ML estimates for materials that may not exist.

Q: What does ML-HSE06 + spin-orbit coupling give for In0.125Ga0.875As0.5625Sb0.4375/In0.4375Ga0.5625As on GaAs(001) (remark: this method failed a lab check)?
A: The electron barrier from the first layer into the second is -0.40 eV.

Q: What does ML-HSE06 + spin-orbit coupling give for the Al0.125Ga0.875As0.375Sb0.625/Si0.0625Ge0.875Sn0.0625 heterojunction (substrate: GaAs(110)) (remark: this method failed a lab check)?
A: The electron barrier from the first layer into the second is -0.10 eV.

Task: estimate the ML-HSE06 + spin-orbit coupling result for the SiGe (Ge fraction 0.65625)/GaAsP (P fraction 0.25) heterojunction (substrate: GaAs(001)) (remark: this method failed a lab check).
Answer: electron barrier from the first layer into the second 0.22 eV

Q: What does ML-HSE06 + spin-orbit coupling give for the In0.625Ga0.375As0.8125P0.1875/AlAsSb (Sb fraction 0.4375) heterojunction (substrate: GaAs(001)) (remark: this method failed a lab check)?
A: The electron barrier from the first layer into the second is 0.45 eV.

Q: What does ML-HSE06 + spin-orbit coupling give for Al0.3125Ga0.6875As0.5P0.5/Zn0.4375Cd0.5625S on GaAs(001) (remark: this method failed a lab check)?
A: The electron barrier from the first layer into the second is -0.59 eV.

Task: estimate the ML-HSE06 + spin-orbit coupling result for the InAlAs (In fraction 0.5625)/InAlAs (In fraction 0.8125) heterojunction (substrate: InP(001)) (remark: this method failed a lab check).
Answer: electron barrier from the first layer into the second -0.34 eV

Task: estimate the ML-HSE06 + spin-orbit coupling result for Zn0.4375Cd0.5625Se/Cd0.3125Mg0.6875S on InP(001) (remark: this method failed a lab check).
Answer: electron barrier from the first layer into the second 0.67 eV

Q: What does ML-HSE06 + spin-orbit coupling give for InP/In0.125Al0.125Ga0.75Sb on GaAs(001) (remark: this method failed a lab check)?
A: The electron barrier from the first layer into the second is 0.24 eV.

Q: What does ML-HSE06 + spin-orbit coupling give for the AlAsSb (Sb fraction 0.875)/InP heterojunction (substrate: InP(001)) (remark: this method failed a lab check)?
A: The electron barrier from the first layer into the second is -0.60 eV.

Q: What does ML-HSE06 + spin-orbit coupling give for In0.3125Al0.4375Ga0.25P/In0.625Al0.375As on GaAs(001) (remark: this method failed a lab check)?
A: The electron barrier from the first layer into the second is -0.17 eV.

Q: What does ML-HSE06 + spin-orbit coupling give for the In0.3125Ga0.6875As0.0625Sb0.9375/InGaAs (In fraction 0.375) heterojunction (substrate: In0.625Ga0.375As(110)) (remark: this method failed a lab check)?
A: The electron barrier from the first layer into the second is -0.63 eV.

Q: What does ML-HSE06 + spin-orbit coupling give for the InAlP (In fraction 0.625)/In0.125Al0.875As0.625Sb0.375 heterojunction (substrate: GaAs(001)) (remark: this method failed a lab check)?
A: The electron barrier from the first layer into the second is -0.18 eV.